Estimates, from a fitted model

Columns: ML-estimated Poisson ratio; ML-estimated Debye temperature Θ_D [K]
Ti₂.₇Ce₀.₃Zr₂C₃N₂ 0.21 687
Se₇Zr₃ 0.22 220
C₄HfNV₄ 0.22 703
Si₀.₉₆Ge₀.₀₄C₁.₀₁₇B₀.₀₁₉ 0.17 1053
AlHf₄N₃ 0.24 420
C₃Hf₂Mn₃N₂ 0.25 497
CNb₂Tl 0.27 342
CrNiPt 0.27 376
Cs3Ge7 0.26 172
Ag2Se0.8S0.2 0.40 152
Ca₂Ge₂H₄O₁₁Se 0.29 458
cubic Ni₀.₉₁₆Al₀.₉₇₆Fe₀.₀₆Pt₀.₀₄₆ (space group Pm3̄m, No. 221) 0.30 480
La₁.₀₂Ho₁.₉₈NbO₇ 0.26 430
cubic Ta₀.₅Nb₀.₅C₀.₉₆₄ (space group Fm3̄m, No. 225) 0.23 663
Er₀.₃Gd₀.₇Fe₂Si₂ 0.25 424
DyGe₁₂Pt₄ 0.40 206